Machine-learning estimates, not calculations

{"formula": "film of CuAu (101) on SrMoO4 (001)", "xc": "ML-estimated r²SCAN+rVV10", "remark": "this method failed a lab check: a work of adhesion's change between two substrates", "work of separation [J/m²]": 0.5}
{"formula": "Co2B (101) (I4/mcm)/MgCl2 (0001) (P-3m1)", "xc": "ML-estimated r²SCAN+rVV10", "remark": "this method failed a lab check: work of separation", "work of separation [J/m²]": 0.4}
{"formula": "NbIr3 (100) (Pm-3m)/Cu3VSe4 (100) (P-43m)", "xc": "ML-estimated r²SCAN+rVV10", "remark": "this method failed a lab check: work of separation", "work of separation [J/m²]": 2}
{"formula": "LaZn (100) (Pm-3m)/Y5Ge3 (10-10) (P6_3/mcm)", "xc": "ML-estimated r²SCAN+rVV10", "work of separation [J/m²]": 2.2}
{"formula": "UO2F2 (0001) (R-3m)/InP (111)B (F-43m)", "xc": "ML-estimated r²SCAN+rVV10", "work of separation [J/m²]": 0.3}
{"formula": "LaGa2 (10-11) (P6/mmm)/Ni3Sn4 (001) (C2/m)", "xc": "ML-estimated r²SCAN+rVV10", "work of separation [J/m²]": 1.9}
{"formula": "LaRh (111) (Cmcm)/LaSF (001) (P4/nmm)", "xc": "ML-estimated r²SCAN+rVV10", "remark": "this method failed a lab check: work of separation", "work of separation [J/m²]": 1.2}
{"formula": "P-3m1 HfSe2(0001) on R-3m RbTmO2(10-11)", "xc": "ML-estimated r²SCAN+rVV10", "work of separation [J/m²]": 0.3}
{"formula": "Pm-3m K3OI(100) on R-3c InF3(10-11)", "xc": "ML-estimated r²SCAN+rVV10", "work of separation [J/m²]": 1.9}
{"formula": "TiSi2 (001) (Fddd)/MgAg (100) (Pm-3m)", "xc": "ML-estimated r²SCAN+rVV10", "work of separation [J/m²]": 2}
{"formula": "TaNi2 (110) (I4/mmm)/LaB6 (111) (Pm-3m)", "xc": "ML-estimated r²SCAN+rVV10", "work of separation [J/m²]": 3}
{"formula": "NdCd (110) (Pm-3m)/Sr2TiO4 (001) (I4/mmm)", "xc": "ML-estimated r²SCAN+rVV10", "remark": "this method failed a lab check: work of separation", "work of separation [J/m²]": 1.1}